hexagonal Ti2AlSi0.34N0.66 (P63/mmc) (ML-estimated transverse sound velocity: 5.3 km/s)

ZrAs1.58Se0.156S0.234 (ML-estimated θ_D: 406 kelvin)